LaAg(SO4)2 [P-1, no. 2] by ML-DFT-r2SCAN => conduction-band effective mass 4.8 m_0
metavariscite AlPO4·2H2O by ML-DFT-r2SCAN => conduction-band effective mass 0.50 m_0
Cd3La4O9 [Cmm2] by ML-DFT-r2SCAN => conduction-band effective mass 0.50 m_0
Sr8Al10O5(BO3)12 [P-1, no. 2] by ML-DFT-r2SCAN => conduction-band effective mass 0.57 m_0
Y2MnTiO6 [P-1, no. 2] by ML-r2SCAN+U => conduction-band effective mass 3.8 m_0
Sr4Ti2GeO10 [P6_3/m, no. 176] by ML-r2SCAN+U => conduction-band effective mass 2.36 m_0
Sr3Sn2O7 [Cmcm, no. 63] by ML-r2SCAN+rVV10 => conduction-band effective mass 0.38 m_0
Cs2AuCl5 [I4mm, no. 107] by ML-r2SCAN+rVV10 => conduction-band effective mass 3.6 m_0
BaSrSn2H12 [R-3m, no. 166] by ML-DFT-r2SCAN => conduction-band effective mass 0.50 m_0
Ra2YO3F [P1, no. 1] by ML-DFT-r2SCAN => conduction-band effective mass 0.44 m_0
Cs6Rb12Ti4O17 [P-1, no. 2] by ML-DFT-r2SCAN => conduction-band effective mass 0.54 m_0
Rb2BaNb2O7 [I4/mmm, no. 139] by ML-DFT-r2SCAN => conduction-band effective mass 0.51 m_0
KGdP6H8N14 [C2/c, no. 15] by ML-DFT-r2SCAN => conduction-band effective mass 22.5 m_0
Tl2TcI2Cl4 [C2/m, no. 12] by ML-r2SCAN+rVV10 => conduction-band effective mass 2.57 m_0
AgSF5 [Pbcm] by ML-DFT-r2SCAN => conduction-band effective mass 1.17 m_0
LaMoO4 [C2/c] by ML-r2SCAN+U => conduction-band effective mass 1.94 m_0
C17H14O5P [P-1, no. 2] by ML-r2SCAN+rVV10 => conduction-band effective mass 7.3 m_0
LiAg5Br6 [P3m1] by ML-DFT-r2SCAN => conduction-band effective mass 0.31 m_0
K3P11 [Pbcn, no. 60] by ML-r2SCAN+rVV10 => conduction-band effective mass 1.54 m_0
Li2Mg2FeH8 [Pbam, no. 55] by ML-DFT-r2SCAN => conduction-band effective mass 1.10 m_0
Fe5SiCl6O4F10 [Fmmm, no. 69] by ML-r2SCAN+U => conduction-band effective mass 2.33 m_0
Ca3SnSe4 [P2/c] by ML-DFT-r2SCAN => conduction-band effective mass 0.39 m_0
Rb2CoPt2S4 [Pnma, no. 62] by ML-r2SCAN+rVV10 => conduction-band effective mass 3.0 m_0
Ga3BC3 [P6_3cm, no. 185] by ML-DFT-r2SCAN => conduction-band effective mass 0.40 m_0